Estimates, from a fitted model

For each compound: ML-estimated E_g [eV]; ML-estimated static dielectric constant ε_s; ML-estimated Debye temperature [kelvin]; ML-estimated incompressibility [GPa]
K2TaCuS4: 2.93 7.0 187 20.0
Sc0.2B1.8O3: 6.49 6.1 678 73
B3.98CSi0.02: 1.66 8 1467 238
ZnSiBr6: 4.90 4.9 129 10.7
Hf0.4Zr1.6O3: 0.91 17 495 181
Cs0.95Rb0.05CdBr3: 4.06 9 137 18.3
Cu2GeS2.56Se0.44: 1.53 13 307 78
K2NaTlCl6 [Fm-3m]: 3.20 7.9 180 18.8
Mo2Bi2O7: 0.53 36 374 143
Mo0.9W0.1Te2: 0.85 18 198 37.7
Ca3(PSe4)(PO4): 2.96 11 281 44.8
ScMg3P3: 1.29 20 461 64
K0.3Rb0.7Pr2Ag3Te5: 1.19 16 168 34.9
YbC4ClO9: 3.88 6.1 328 37.4
Y4InBiS9: 1.79 24 284 67
Ba2Nb4(TeO6)3: 3.50 56 337 71